Machine-learning estimates, not calculations

hexagonal C(0001) covered by Al(111) by ML-predicted r2SCAN+rVV10 => work per unit area to separate the interface into two free surfaces 0.25 J/m²
Fm-3m Au(110) on Pnma TcP3(100) by ML-predicted r2SCAN+rVV10 (remark: this method failed a lab check: work of separation) => work per unit area to separate the interface into two free surfaces 1.89 J/m²
Sr(111)/caesium chloride-structured RuSi(110) stack by ML-predicted r2SCAN+rVV10 (remark: this method has passed no lab check, and failed one on pairs that react) => reversible work per unit area to separate the interface into two free surfaces 1.92 J/m²
rhombohedral MoS₂(0001) covered by GdTaO₄(001) by ML-predicted r2SCAN+rVV10 => work per unit area to separate the interface into two free surfaces 0.41 J/m²
Ca₃Ti₂O₇(100) covered by NbP(001) by ML-predicted r2SCAN+rVV10 (remark: this method failed a lab check: work of separation) => work per unit area to separate the interface into two free surfaces 1.54 J/m²
Zn(101̄0) covered by PtCoO₂(0001) by ML-predicted r2SCAN+rVV10 => work per unit area to separate the interface into two free surfaces 4.65 J/m²
InAs(110) covered by V₂C(111) by ML-predicted r2SCAN+rVV10 (remark: this method failed a lab check: work of separation) => work per unit area to separate the interface into two free surfaces 2.51 J/m²
Fm-3m Co(100) on Pm-3m TiRu(110) by ML-predicted r2SCAN+rVV10 => work per unit area to separate the interface into two free surfaces 5.07 J/m²
Sr₃BiN(100) covered by monoclinic HfZrO₄(001) [ferroelectric hafnia (100)] by ML-predicted r2SCAN+rVV10 => work per unit area to separate the interface into two free surfaces 2.02 J/m²
Sc(0001)/TaN-terminated ε-Fe2N-structured Ta₂N(101̄1) stack by ML-predicted r2SCAN+rVV10 (remark: this method has passed no lab check, and failed one on pairs that react) => reversible work per unit area to separate the interface into two free surfaces 3.48 J/m²
Mo₃B₂(110) covered by Sr(101̄1) by ML-predicted r2SCAN+rVV10 => work per unit area to separate the interface into two free surfaces 2.35 J/m²
MoP(101̄1) covered by YCu₅(101̄0) by ML-predicted r2SCAN+rVV10 => work per unit area to separate the interface into two free surfaces 3.32 J/m²
NiO(100) covered by ZrGe(001) by ML-predicted r2SCAN+rVV10 (remark: this method failed a lab check: work of separation) => work per unit area to separate the interface into two free surfaces 1.24 J/m²
Te(101̄0) covered by LuPO₄(100) by ML-predicted r2SCAN+rVV10 => work per unit area to separate the interface into two free surfaces 0.33 J/m²
Ti₂O₃(112̄0) covered by CuAu(101) by ML-predicted r2SCAN+rVV10 => work per unit area to separate the interface into two free surfaces 1.87 J/m²
Ba₅Sb₄(201) covered by Cu₃Au(111) by ML-predicted r2SCAN+rVV10 (remark: this method failed a lab check: work of separation) => work per unit area to separate the interface into two free surfaces 1.5 J/m²